Within ML-r²SCAN+D4, BiSbTe3 in R3m is found to have a predicted energy band gap of 0.5 eV.